Output of a DFT surrogate for materials that may not exist (not first-principles results)

ML-DFT-r2SCAN predicts that Sr8Ti7In4N7 in #25 has a volume of 21.8 Å³ per atom.

ML-DFT-r2SCAN gives Nb4RuH3 in #10 a volume of 11.5 Å³ per atom.

ML-r2SCAN+rVV10 gives ordered SnTe0.5Se1.5 in #166 a volume of 28.1 Å³ per atom.

ML-DFT-r2SCAN gives In6Se in R-3m a volume of 27.2 Å³ per atom.